Machine-learning estimates, not calculations

{"compound": "cubic Fe (110) deposited on rhombohedral RbYS2 (11-20)", "method": "ML-r2SCAN+rVV10", "remark": "this method failed a lab check: work of separation", "work of separation [J/m²]": 1.31}
{"compound": "C2/m NbTe2(20-1) on P-3m1 Zr5Te6(11-20)", "method": "ML-r2SCAN+rVV10", "work of separation [J/m²]": 0.88}
{"compound": "tetragonal NbP (101) deposited on trigonal NiTe2 (0001)", "method": "ML-r2SCAN+rVV10", "work of separation [J/m²]": 1.32}
{"compound": "cubic NbO (110) deposited on orthorhombic PrScO3 (001)", "method": "ML-r2SCAN+rVV10", "remark": "this method failed a lab check: work of separation", "work of separation [J/m²]": 2.22}